ML estimates for known or invented materials (not simulated directly)

Calculations on monoclinic CaCo₂(PO₄)₂ [P2₁/c, no. 14] with ML-r²SCAN+U and HSE06 yield a clamped-ion dielectric permittivity ε(∞) of 2.70. Calculations on non-crystalline Bi₀.₁₄Si₀.₃S₀.₅₆ with ML-r²SCAN+D3 (remark: a learned potential made the glass) yield an E_form of -0.51 eV/atom. Calculations on Hf2Ir5Be2Al [P4/mbm] with ML-r²SCAN, quasi-harmonic to first order yield a r²SCAN orientation-averaged coefficient of linear thermal expansion at 300 K of 7.0 ppm/K. With ML-r²SCAN, we obtain for the diamond(100)/NiAs₂ interface an interfacial energy of 4.10 J/m². With ML-r²SCAN with HSE06's shift, we obtain for non-crystalline Hf₀.₆₁Sc₀.₂₅Si₀.₀₈Zr₀.₀₆O₁.₈₇₅ (remark: a learned potential made the glass; this method failed a lab check) a predicted Tauc optical gap of 5.48 eV. Calculations on Pm-3m TbHg(100) on R3m MoS2(0001) with ML-r²SCAN+rVV10 with HSE06 band edges (remark: this method failed a lab check; 4f levels left out) yield a Schottky barrier to the conduction band of 0.51 eV. Calculations on the orthorhombic Ca₃Cu₄Ga₇ (001) surface [Pmmm, no. 47] with ML-RPBE yield an adsorption energy of OH calculated with the RPBE functional of -1.34 eV. With ML-r²SCAN+rVV10, we obtain for a cubic Si(100)/rhombohedral NdAlO₃(011̄2) junction (remark: this method failed a lab check) an ideal work of separation of 2.02 J/m². Calculations on monoclinic Tl₃CrBr₆ [P2₁/c, no. 14] with ML-r²SCAN+U+rVV10 yield a mh* of 1.22 m₀. Calculations on amorphous Hf78Al18Zr4 oxynitride with 6% N with ML-r²SCAN (remark: a learned potential made the glass) yield a static relative permittivity εr of 18.4. Calculations on the BaTi₀.₂₅Hf₀.₇₅O₃/BaSnO₃ interface on a (001) NdGaO₃ substrate with an ML model of a dielectric-dependent hybrid + SOC (remark: this method failed a lab check) yield a ΔEc (BaSnO₃ relative to BaHf₀.₇₅Ti₀.₂₅O₃) of -1.16 eV. Calculations on Mn dissolved in Au at 500 K with ML-r²SCAN yield a free energy change per solute atom on segregation from the bulk to grain boundaries of -0.05 eV. Calculations on Na on Ag's site in Ag2SO3 [P21/c] (in the growth that favours it most) with ML-r²SCAN with HSE06 band edges (remark: further charges may be stable) yield a formation energy ΔEf with the Fermi level at the center of the bandgap of 0.56 eV. With ML-r²SCAN, we obtain for monoclinic Tl₂Ge₂O₇ [C2/m, no. 12] a static dielectric constant of 13.1. Calculations on the Al₀.₄₃₇₅In₀.₅₆₂₅As/GaAs interface on a (110) InP substrate with ML-HSE06 + SOC (remark: this method failed a lab check) yield a ΔEv (In₀.₅₆₂₅Al₀.₄₃₇₅As relative to GaAs) of -0.35 eV. Calculations on rhombohedral RhSrAlSi [R3m, no. 160] with ML-r²SCAN+rVV10 yield a modulus of elasticity in shear of 36.4 GPa.